Surrogate-model predictions

Calculations on WO3(001) with a ZrGe2(010) overlayer with estimated r2SCAN+rVV10 (remark: this method failed a lab check: work of separation) yield an ideal work of separation of 1.76 J/m2.
Calculations on PtS(110) with a fcc Co(111) overlayer with estimated r2SCAN+rVV10 (remark: this method failed a lab check: work of separation) yield an ideal work of separation of 2.5 J/m2.
Calculations on cubic C(100) with a PdS2(001) overlayer with estimated r2SCAN+rVV10 yield an ideal work of separation of 2.5 J/m2.
With estimated r2SCAN+rVV10, we obtain for RbF(100) with a HoTe(100) overlayer (remark: this method failed a lab check: work of separation) an ideal work of separation of 0.42 J/m2.
Calculations on Pt3Sn(111) on top of B-terminated AlB2(0001) with estimated r2SCAN+rVV10 (remark: this method has passed no lab check, and failed one on pairs that react) yield an ideal work of separation of 2.27 J/m2.
With estimated r2SCAN+rVV10, we obtain for BaSb2O6(11-20) with a MgH2(110) overlayer an ideal work of separation of 1.16 J/m2.
With estimated r2SCAN+rVV10, we obtain for Fm-3m RbBr(110) on R-3m KErTe2(10-14) an ideal work of separation of 0.32 J/m2.
Calculations on NaBr(100) with a TiSe2(0001) overlayer with estimated r2SCAN+rVV10 (remark: this method failed a lab check: work of separation) yield an ideal work of separation of 0.23 J/m2.